# Estimates from a network trained on simulations for known or invented materials (not simulated directly)

Calculations on Sn on Bi's site in Bi2O2(SO4) (space group C2/c) with an ML model of the study of a defect (r2SCAN, against HSE06's band edges) (remark: further charges may be stable) yield a formation energy of the defect with the Fermi level at mid-gap, under growth conditions that favour it of 1.34 eV.

With ML-r2SCAN+rVV10, we obtain for Sb(0001) in contact with rock salt-structured NbC(110) (remark: this method failed a lab check) an ideal work of separation (W_sep) of 1.71 J/m^2.

With ML-r2SCAN and HSE06, we obtain for La3InVS7 (space group P63) a static εr of 16.3.

Calculations on amorphous Al₀.₇₉Mg₀.₂₁O₁.₃₉₅ with ML-r2SCAN with HSE06's shift (remark: a learned potential made the glass; this method failed a lab check) yield an estimated band gap energy by the Tauc method of 5.23 eV.

Calculations on a dilute Ge solute in Al (space group Fm-3m) with ML-r²SCAN yield a solution enthalpy referenced to the pure solute element of 0.68 eV.

Calculations on the PbSn₀.₇₅Zr₀.₂₅O₃/BaTi₀.₂₅Zr₀.₇₅O₃ interface on a (001) CaHfO₃ substrate with an ML model of a dielectric-dependent hybrid with spin–orbit coupling (remark: this method failed a lab check) yield a band offset CBM(BaZr₀.₇₅Ti₀.₂₅O₃) − CBM(PbZr₀.₂₅Sn₀.₇₅O₃) of 0.14 eV.

Calculations on the InP/Ga₀.₅Al₀.₅Sb interface on a (001) InAs substrate with ML-HSE06 with spin–orbit coupling (remark: this method failed a lab check) yield a band offset VBM(InP) − VBM(Al₀.₅Ga₀.₅Sb) of -0.68 eV.

With ML-HSE06 with spin–orbit coupling, we obtain for the In₀.₆₂₅Al₀.₃₇₅As₀.₆₂₅Sb₀.₃₇₅/ZnTe interface on a (001) InAs₀.₁₈₇₅P₀.₈₁₂₅ substrate (remark: this method failed a lab check) a band offset CBM(ZnTe) − CBM(In₀.₆₂₅Al₀.₃₇₅As₀.₆₂₅Sb₀.₃₇₅) of 0.90 eV.

With ML-r2SCAN+rVV10 with HSE06 band edges, we obtain for the orthorhombic RuSb₂(010)/rhombohedral Bi₂Se₃(0001) heterojunction a band offset VBM(RuSb₂) − VBM(Bi₂Se₃) of 0.37 eV.

With ML-r2SCAN+rVV10, we obtain for CaZnTeSe (space group R3m) a heat of formation of -1.23 eV atom⁻¹.

Calculations on amorphous Ba79Nb21 oxide with ML-r2SCAN with HSE06's shift (remark: a learned potential made the glass; this method failed a lab check) yield an estimated band gap energy by the Tauc method of 4.22 eV.

With ML-r2SCAN with HSE06's shift, we obtain for amorphous Si₀.₅₃Sc₀.₂₉Mg₀.₁₂B₀.₀₆OxNy (N/(N+O) = 0.5) (remark: a learned potential made the glass; this method failed a lab check) an estimated band gap energy by the Tauc method of 4.32 eV.

With an ML model of a learned potential, we obtain for amorphous Si₀.₅Sb₀.₅ a mass density of 4.63 g/cm^3.

Calculations on amorphous Nb₀.₇₇Al₀.₁₅Zr₀.₀₈O₂.₃₁ with ML-r2SCAN with HSE06's shift (remark: a learned potential made the glass; this method failed a lab check) yield an estimated band gap energy by the Tauc method of 4.24 eV.

With ML-r2SCAN+rVV10 with HSE06 band edges, we obtain for CuPd(110) in contact with rock salt-structured LiCl(110) a Schottky barrier height for electrons of 4.09 eV.

Calculations on Tl solute in W at 600 K with ML-r²SCAN yield an intergranular segregation free energy of -1.89 eV.

With ML-r2SCAN+rVV10, we obtain for amorphous As28Sb24S24Se24 (remark: a learned potential made the glass) a formation energy per atom of -0.09 eV atom⁻¹.

With an ML model of a dielectric-dependent hybrid with spin–orbit coupling, we obtain for the BaTiO₃/Sr₀.₅Ba₀.₅TiO₃ interface on a (001) NdGaO₃ substrate (remark: this method failed a lab check) a band offset CBM(Ba₀.₅Sr₀.₅TiO₃) − CBM(BaTiO₃) of 0.02 eV.

With ML-r2SCAN+rVV10, we obtain for R-3m Ba2NF(10-14) on P3221 SiO2(10-10) (remark: this method failed a lab check) a separation work of 2.43 J/m^2.

Calculations on Li3Mn2UO6 (space group C2/m) with ML-r2SCAN+U yield a heat of formation of -2.52 eV atom⁻¹.

With ML-r²SCAN, we obtain for Fr₃PdB₃S₈ (space group P2₁/c, #14) a CBM effective mass of 3.5 mₑ.

With ML-r2SCAN+rVV10, we obtain for the orthorhombic LiC(011)/hexagonal InN(10-10) interface (remark: this method failed a lab check) a separation work of 1.14 J/m^2.

Calculations on Pb(111) in contact with K2NiF4-structured Sr₂TiO₄(001) with ML-r2SCAN+rVV10 (remark: this method failed a lab check) yield an ideal work of separation (W_sep) of 0.54 J/m^2.

Calculations on ThAl₄Ge₂C₆ (space group P1, #1) with ML-r2SCANh yield a static εr of 21.0.

With ML-r2SCAN+rVV10, we obtain for the yttrium gallium oxide Y₄Ga₂O₉ (space group P2₁/c, #14) a shear modulus of elasticity of 61 GPa.

With ML-r2SCAN and r2SCAN+rVV10, we obtain for LiBaBi intermetallic (space group P-62m, #189) a static εr of 17.9.

Calculations on Pb₃Lu in contact with amorphous SiO₂ with ML-r²SCAN (remark: a learned potential made the glass; this method failed a lab check) yield a metal gate effective work function of 3.93 eV.

Calculations on the (001) facet of MnAl intermetallic (space group I4₁/amd, #141) with ML-r²SCAN yield a workfunction of 4.01 eV.

Calculations on the strontium tin chloride Sr₃SnCl₂ (space group P-3m1, #164) with ML-r2SCAN+rVV10 yield an estimated energy band gap of 0.17 eV.

With ML-r2SCAN+rVV10 on a learned potential's paths, we obtain for migration of the Br interstitial in EuOBr (space group P4/nmm, #129) (path: the easiest) a migration energy barrier of 0.05 eV.

With ML-r²SCAN, we obtain for a single Bi ↔ Sn site swap in bismuth tin fluoride BiSnF₅ (space group P2₁, #4) (charge: 0) an E_f (close antisite pair) of 0.21 eV.

Calculations on Ti₄SnC₂Bi (space group P-6m2, #187) with ML-r²SCAN yield an unscreened plasma frequency of 4.54 eV.